ML-DFT-r2SCAN gives Na3Sb3Ti4V2O18 (P2, No. 3) (remark: without LO-TO splitting) a highest Γ-point phonon frequency of 818 cm⁻¹.

ML-DFT-r2SCAN gives the MgY/InAlAs2(001) interface an interfacial energy γ of -1.70 J m⁻².